# Output of a DFT surrogate for materials that may not exist (not simulated directly)

According to ML-r²SCAN with HSE06 band edges, a VNi3/O-terminated diamond(001) stack (remark: this method failed a lab check) has a Schottky barrier height for electrons of 3.13 eV.
At the ML-r²SCAN with HSE06 band edges level, a V3Ir/c-BN(001) stack (remark: this method failed a lab check) shows a Schottky barrier height for electrons of 3.37 eV.
At the ML-r²SCAN with HSE06 band edges level, a RhIn/O-terminated diamond(001) stack (remark: this method failed a lab check) shows a Schottky barrier height for electrons of 3.30 eV.
At the ML-r²SCAN with HSE06 band edges level, a ScIr2/Ge(001) stack (remark: this method failed a lab check) shows a Schottky barrier height for electrons of 0.39 eV.
According to ML-r²SCAN with HSE06 band edges, a Mo3P/4H-SiC(0001) stack (remark: this method failed a lab check) has a Schottky barrier height for electrons of 1.09 eV.
According to ML-r²SCAN with HSE06 band edges, a ZrNi3/BAs(001) stack (remark: this method failed a lab check) has a Schottky barrier height for electrons of 1.25 eV.
At the ML-r²SCAN with HSE06 band edges level, a Ti4P3/Si(001) stack, with interfacial Sb (remark: this method failed a lab check) shows a Schottky barrier height for electrons of 0.32 eV.
According to ML-r²SCAN with HSE06 band edges, an YGa6/InAs(110) stack (remark: this method failed a lab check) has a Schottky barrier height for electrons of -0.53 eV.
According to ML-r²SCAN with HSE06 band edges, Pd on 4H-SiC(0001) (remark: this method failed a lab check) has a Schottky barrier height for electrons of 1.71 eV.
At the ML-r²SCAN with HSE06 band edges level, LaPb3 on AlN(0001) (remark: this method failed a lab check) shows a Schottky barrier height for electrons of 2.32 eV.
At the ML-r²SCAN with HSE06 band edges level, an Y2C/ZnTe(001) stack (remark: this method failed a lab check) shows a Schottky barrier height for electrons of 0.60 eV.
At the ML-r²SCAN with HSE06 band edges level, a TaNi3/AlGaAs2(001) stack (remark: this method failed a lab check) shows a Schottky barrier height for electrons of 0.96 eV.
According to ML-r²SCAN with HSE06 band edges, Mo2B on H-terminated diamond(111) (remark: this method failed a lab check) has a Schottky barrier height for electrons of 4.56 eV.
According to ML-r²SCAN with HSE06 band edges, ScIr on AlN(10-10) (remark: this method failed a lab check) has a Schottky barrier height for electrons of 2.49 eV.
At the ML-r²SCAN with HSE06 band edges level, a PtIn2/AlGaN2(10-10) stack (remark: this method failed a lab check) shows a Schottky barrier height for electrons of 2.30 eV.
At the ML-r²SCAN with HSE06 band edges level, Cu3Se2 on 6H-SiC(0001) (remark: this method failed a lab check) shows a Schottky barrier height for electrons of 0.78 eV.